Neither calculated nor measured, every value below is a machine-learned model's estimate of what the named method would find. Some random noise has been added.

Within the estimated DFT-r2SCAN approximation, the relaxed work of separation for the CuAu(101)/4H-structured SiC(11-20) boundary decorated with 6.5 C atoms per square nanometre (remark: not checked against measurements) takes the value 1.5 J m-2.
For a defect pair of a missing O atom and an Al dopant on a Ga site (v_O–Al_Ga) in InGaZnO4 (P2/m, ordered alloy), the binding energy (positive if they attract) (between neutral defects) expected from estimated DFT-HSE06 is -0.1 eV.
The interface segregation energy (referenced to the dopant inside the semiconductor, negative if the best interface site attracts it) obtained with estimated DFT-r2SCAN for LaB6 on Si(111) with interstitial Ti at the interface (remark: an idealized interface) is about -1.17 eV.
Q: What is the estimated DFT-r2SCAN dopant segregation energy (positive if the dopant prefers the semiconductor interior to every interface site) for the Al/Si(111) interface with Al occupying one Si site (remark: an idealized interface)? A: -0.9 eV.
For the neutral-interstitial binding energy of one Li atom in an interstitial position held at a monovacancy with four N substituted in its first shell in Si, estimated DFT-HSE06 yields 1.6 eV.
At the estimated DFT-HSE06 level, the pair binding energy (> 0 is attractive) for neutral pair from neutral constituents for a La–Mo defect pair (La_Ge–Mo_Ge) in germanium (Ge) is 1.77 eV.
The estimated DFT-r2SCAN data give the energy of segregation (dopant at the optimal interface site minus dopant in the semiconductor) for a single Zn interstitial at the junction of Os (hcp) and Si(110) (remark: an idealized interface) as -1.5 eV.
With the estimated DFT-HSE06 functional, the interstitial-to-cluster binding energy for the Cr_i defect trapped by a vacant site bordered by three B in substitutional positions in α-Ge (remark: all defects neutral) works out to 4.0 eV.
For an interface between Gd3Si5 (AlB2 type with ordered vacancies) and Si(110) containing S at a site normally held by Si (remark: an idealized interface), the dopant segregation energy expected from estimated DFT-r2SCAN is about -4.4 eV.
For one C atom in an interstitial position at the boundary between Ge(001) and a film of Pd5B2 (remark: an idealized interface), estimated DFT-r2SCAN gives the segregation energy (negative when the best interface site is more stable than a site inside the semiconductor) as about -2.6 eV.
The estimated DFT-HSE06 pair binding energy (positive means attraction) for neutral pair from neutral constituents for a substitutional Al impurity paired with the W interstitial in α-Ge is 1.4 eV.
